SrCu2V2O8 (P-1) by ML-r2SCAN → electron effective mass 14.4 m0
amorphous tellurium zirconium oxide (Te0.63Zr0.37O2) by ML-r2SCAN (remark: a learned potential made the glass) → ε(0) 18.5
Be2SiON2 (P63mc) by ML-r2SCAN (remark: without LO-TO splitting) → highest Γ-point phonon frequency 998 cm-1
Ba5V3O12Br (R-3c) by ML-r2SCAN (remark: without LO-TO splitting) → highest Γ-point phonon frequency 894 cm-1
amorphous Al62La25Si13 oxide by ML-HSE06 (remark: a learned potential made the glass) → predicted E_g including tail states 5.41 eV
amorphous In12Si15Te73 by ML-r²SCAN+rVV10 (remark: a learned potential made the glass) → formation energy per atom (E_form) -0.05 eV per atom
Na5AuAs2 (R-3m), (0001) slab, from the bulk band edges by ML-HSE06 → E_vac − E_VBM 2.91 eV
copper indium sulfide (P-4m2), H_i by ML-r²SCAN with HSE06 band edges (remark: further charges may be stable) → (-1/0) level relative to the valence band maximum 1.21 eV
ordered Mg0.25Hg0.75As4 (P2_1), v_Hg by ML-r²SCAN with HSE06 band edges (remark: further charges may be stable) → (0/+1) level relative to the valence band maximum 0.11 eV
amorphous Ta82La18 oxide by ML-r²SCAN+rVV10 (remark: a learned potential made the glass) → formation energy per atom (E_form) -3.18 eV per atom
LuCo3B2 (P6/mmm), (0001) surface by ML-r2SCAN → *H2O adsorption energy ΔE from r2SCAN -1.12 eV
largely disordered Nb3Ir on amorphous HfSiO4 by ML-r2SCAN (remark: a learned potential made the glass) → work of separation with slabs frozen at the interface geometry 2.43 J/m2
barium fluoride (Fm-3m), K_Ba by ML-r²SCAN with HSE06 band edges (remark: further charges may be stable) → (-1/0) level relative to the valence band maximum 2.40 eV
SrMgBe2H8 (P-3) by ML-r2SCAN (remark: without LO-TO splitting) → highest Γ-point phonon frequency 1978 cm-1
AlHTe (Immm) by ML-r²SCAN+rVV10 → electron effective mass 0.34 m0
Y5Ge3/AlGaN2(000-1) interface by ML-r2SCAN → specific interfacial energy 0.61 J/m2
cubic CsBr(110)/cubic CdSe(111)A by ML-r²SCAN+rVV10 with HSE06 band edges → ΔE_v (CsBr relative to CdSe) -1.61 eV
a-HfZrGaOx (Hf:Zr:Ga = 63:34:3) by ML-r²SCAN+rVV10 (remark: a learned potential made the glass) → ρ 8.03 g/cm^3
Sr2Sc3P3 (Immm) by ML-r2SCAN → electrical resistivity at 300 K 64 micro-ohm cm
a-LaZrAlSiOx (La:Zr:Al:Si = 43:37:14:6) by ML-r²SCAN+rVV10 (remark: a learned potential made the glass) → formation energy per atom (E_form) -3.64 eV per atom
ZrSn4Rh2Se2S11 (Cm), at 300 K by ML-r2SCAN → isotope-pure lattice thermal conductivity (LTC) 8.3 W/m·K
Zn(0001)–1L-SnS interface by ML-r²SCAN+rVV10 with HSE06 band edges (remark: this method failed a lab check) → φ_Bn 0.89 eV
tetragonal NdOBr(001)/cubic CdTe(110) by ML-r²SCAN+rVV10 (remark: this method failed a lab check) → work of separation per unit area 0.17 J/m2
ZnCr2(SeO3)4 (Pc), v_O^{0}, oxygen chemical potential at its upper limit by ML-r²SCAN+rVV10 → E_form 2.55 eV
AuCo4GaSe8 (F-43m) by ML-r2SCAN → effective mass of holes 2.40 m0
Ba4CoTi2O10 (Cmce) by ML-r²SCAN+U → bulk modulus B_0 105 GPa
Ba3SrSc2Ta2O12 (Pn-3m) by ML-r2SCAN (remark: without LO-TO splitting) → highest Γ-point phonon frequency 839 cm-1
Y2Ni3Sc (P6_3/mmc), (10-12) slab by ML-BEEF-vdW, on RPBE's structures → CO adsorption energy (BEEF-vdW) -2.31 eV
a-Lu2O3 on 1L-MoSe2 by ML-r²SCAN with hybrid band edges (remark: a learned potential made the glass; this method failed a lab check) → ΔE_c (Lu2O3 relative to MoSe2) 2.72 eV
Ta3In on amorphous HfO2 with 4.5 O/nm² between them by ML-r2SCAN (remark: a learned potential made the glass) → work of separation with slabs frozen at the interface geometry 2.73 J/m2
Li12H8C13N16O9 (P21/c) by ML-r²SCAN+rVV10 → electron effective mass 9.4 m0
ordered Sc0.75Ga0.25N (Pmn2_1) by ML-r2SCAN → electron effective mass 0.99 m0